A fitted model's guesses:

We ran ML-r2SCAN on Ag$_{4}$Au$_{2}$Ge (space group #65) and found that its E$_{f}$ is 0.1 eV atom⁻¹.